Surrogate-model predictions

surrogate HSE run on monoclinic Ga2O3, Sr dopant on a Ga site neighboring a Zn dopant on a Ga site finished: binding energy for Fermi level at the host's own trapped hole's level (isolated defects minus complex) = 0.22 eV